Approximate values from a learned model for materials that may not exist (not first-principles results)

ML-r2SCAN meta-GGA gives a dilute In impurity in bcc Ta a heat of solution with respect to the pure elemental solute of 0.12 eV. ML-r²SCAN+rVV10 predicts that scandium phosphorus lanthanum oxide glass (P/(Sc+P+La) = 0.2, La/(Sc+P+La) = 0.11) (remark: a learned potential made the glass) has a formation energy E_f of -3.53 eV atom⁻¹. ML-r²SCAN+rVV10, quasi-harmonic to first order predicts that Cu₃Mn₃Se₈ [No. 166] has an average linear CTE at 300 K (r2SCAN) of 11.8 10⁻⁶/K. ML-r²SCAN and r²SCAN+rVV10 gives Ta₂Pd₃S₈ [No. 55] an optical permittivity ε_opt of 11.0. an ML model of a dielectric-dependent hybrid with spin–orbit coupling gives β-AlGaO3/β-Al0.25In0.25Ga1.5O3 on β-Al0.5In0.25Ga1.25O3(001) (remark: this method failed a lab check) a VBO (β-AlGaO₃ relative to β-Al₀.₂₅In₀.₂₅Ga₁.₅O₃) of -0.10 eV. ML-r2SCAN meta-GGA gives Ba₈Sr₂Mg [No. 12] an E_f of 0.01 eV atom⁻¹. ML-r²SCAN with HSE06 band edges gives Si on Mg's site in CaMg3SiN4 [I41/a] (in the growth that favours it most) (remark: further charges may be stable) a ΔH_f (E_F = E_VBM + E_g/2) of 0.22 eV. ML-HSE06 with spin–orbit coupling predicts that the GaAs/Ge₀.₉₆₈₇₅Sn₀.₀₃₁₂₅ interface (substrate: GaP(001)) (remark: this method failed a lab check) has a VBO (GaAs relative to Ge₀.₉₆₈₇₅Sn₀.₀₃₁₂₅) of -0.70 eV.